Estimates, from a fitted model

Columns: ML-estimated band-gap energy [eV]; ML-estimated static dielectric constant; ML-estimated melting point [kelvins]; ML-estimated Debye temperature θ_D [kelvin]
Rb2SeO0.12Br5.88: 2.1, 8.8, 817, 134
Ag2MnSn0.5Ge0.5S4: 2.0, 9.4, 1103, 220
Mn0.8Ba0.2FeO2: 1.9, 17.8, 1684, 421
Co0.08SiSb0.92Te3: 0.58, 35.8, 848, 181
YLiS2: 3.6, 14.7, 1798, 353
Li0.94Au0.06Sb3PbS6: 1.5, 66, 850, 201
K3AlC6O15: 6.5, 5.4, 804, 396
Y2Te2.25S0.75: 1.3, 17.1, 1744, 221
RbMn0.97Mg0.03Bi: 0.33, 14.0, 1013, 151
NdAl0.08Ga0.92O3: 4.8, 20.9, 1920, 504
Li2Se2Ni: 0.9, 15.4, 1124, 250
La2Te2.91S0.09: 1.0, 21.9, 1819, 203
Bi2SSeI2: 1.4, 41.3, 800, 131
Eu4Se3Br6: 1.9, 9.2, 1128, 160
Co2HgI6: 2.5, 7.4, 653, 108
CsTiCO3F: 3.2, 22.2, 997, 306
Dy3Al0.475Ga0.025SiS7: 2.6, 14.8, 1587, 308
RbNdCdS0.45Se2.55: 2.5, 12.0, 1339, 183
AlPO3 (R-3): 6.5, 5.7, 1084, 531
La2ZrO5: 5.0, 21.1, 2595, 416
Cs1.92Rb0.08SnP2Se6: 2.1, 12.3, 829, 133
Mn0.2Ca0.8PtF6: 3.0, 4.90, 863, 233
K2CoO2: 2.3, 8.0, 1150, 268
Nd3Al5O12: 5.9, 11.7, 2121, 631